Estimated by a model fitted to DFT

- LaBi(100) (Fm-3m)/LaSF(001) (P4/nmm) stack: ML-estimated r²SCAN+rVV10 (remark: this method failed a lab check: work of separation) W$_{sep}$ 0.5 J m-2
- Nb$_2$AlC(0001) (P6$_3$/mmc)/Nb$_5$N$_6$(0001) (P6$_3$/mcm) stack: ML-estimated r²SCAN+rVV10 W$_{sep}$ 2.6 J m-2
- AgMg(110) on MoO2(010) (tugarinovite structure): ML-estimated r²SCAN+rVV10 (remark: this method has passed no lab check, and failed one on pairs that react) W$_{sep}$ 1.9 J m-2
- I222 Ag2BaSnS4(001) on F-43m InSb(110): ML-estimated r²SCAN+rVV10 W$_{sep}$ 0.3 J m-2
- Ni$_2$Si(100) (Pnma)/CaH$_2$(100) (Pnma) stack: ML-estimated r²SCAN+rVV10 (remark: this method failed a lab check: work of separation) W$_{sep}$ 2.4 J m-2
- RbHoSe$_2$(11-20) (R-3m)/SrHCl(001) (P4/nmm) stack: ML-estimated r²SCAN+rVV10 W$_{sep}$ 0.4 J m-2
- Fm-3m Pt(111) on Cmcm ZrGe2(001): ML-estimated r²SCAN+rVV10 W$_{sep}$ 3.8 J m-2
- I4/mmm In(001) on R-3m MgCN2(01-12): ML-estimated r²SCAN+rVV10 (remark: this method failed a lab check: work of separation) W$_{sep}$ 0.3 J m-2
- ThOTe(001) (P4/nmm)/ZnSnSb$_2$(100) (I-42d) stack: ML-estimated r²SCAN+rVV10 W$_{sep}$ 0.2 J m-2
- RhTe(10-10) (P6$_3$/mmc)/TiO$_2$(112) (I4$_1$/amd) stack: ML-estimated r²SCAN+rVV10 (remark: this method failed a lab check: work of separation) W$_{sep}$ 0.3 J m-2
- SrO(100) (Fm-3m)/NaBr(110) (Fm-3m) stack: ML-estimated r²SCAN+rVV10 W$_{sep}$ 0.4 J m-2
- Nb$_3$B$_2$(100) (P4/mbm)/Rh$_2$P(110) (Fm-3m) stack: ML-estimated r²SCAN+rVV10 W$_{sep}$ 4.1 J m-2
- Pd$_7$Se$_4$(010) (P2$_1$2$_1$2)/NbAs(103) (I4$_1$md) stack: ML-estimated r²SCAN+rVV10 W$_{sep}$ 1.9 J m-2
- YPO$_4$(100) (I4$_1$/amd)/TaVO$_5$(010) (Pnma) stack: ML-estimated r²SCAN+rVV10 W$_{sep}$ 0.9 J m-2
- Hf(0001) on a corundum-structured In$_2$O$_3$(11−20) substrate: ML-estimated r²SCAN+rVV10 (remark: this method failed a lab check: a work of adhesion's change between two substrates) W$_{sep}$ 4.8 J m-2
- Fm-3m Rh(100) on P-3m1 MgO2H2(0001): ML-estimated r²SCAN+rVV10 (remark: this method failed a lab check: work of separation) W$_{sep}$ 0.6 J m-2
- Se(10-10) (P3$_1$21)/Ca$_2$ZnN$_2$(110) (I4/mmm) stack: ML-estimated r²SCAN+rVV10 W$_{sep}$ 0.6 J m-2
- Sc(0001) on a tetragonal zirconia-structured HfO$_2$(001) substrate: ML-estimated r²SCAN+rVV10 (remark: this method failed a lab check: a work of adhesion's change between two substrates) W$_{sep}$ 2.5 J m-2
- RbAgO(110) (I4/mmm)/PrN(100) (Fm-3m) stack: ML-estimated r²SCAN+rVV10 W$_{sep}$ 0.6 J m-2
- LaS(100) (Fm-3m)/RbHoSe$_2$(10-11) (R-3m) stack: ML-estimated r²SCAN+rVV10 (remark: this method failed a lab check: work of separation) W$_{sep}$ 0.7 J m-2
- Mo$_3$Al$_2$C(100) (P4$_1$32)/ScAl$_3$(111) (Pm-3m) stack: ML-estimated r²SCAN+rVV10 W$_{sep}$ 3.3 J m-2
- SiTe$_2$(01-11) (P-3m1)/Rb$_2$S$_3$(010) (Cmc2$_1$) stack: ML-estimated r²SCAN+rVV10 (remark: this method failed a lab check: work of separation) W$_{sep}$ 0.3 J m-2
- YGa$_2$(0001) (P6/mmm)/SrMg$_2$Sb$_2$(0001) (P-3m1) stack: ML-estimated r²SCAN+rVV10 (remark: this method failed a lab check: work of separation) W$_{sep}$ 1.4 J m-2
- Be(0001) on a Mg-terminated MgB$_2$(0001) substrate: ML-estimated r²SCAN+rVV10 (remark: this method has passed no lab check, and failed one on pairs that react) W$_{sep}$ 2.4 J m-2